Estimated by a model fitted to DFT

ML-estimated HSE06 run on WSe2 in P63/mmc, Si_i(-2), bulk 2H finished: migration barrier = 1.17 eV
estimated HSE06 run on germanium, As on Ge's site next to Cl on Ge's site (remark: shallow levels aren't counted) finished: transition level above valence band (+2/+1) = 0.31 eV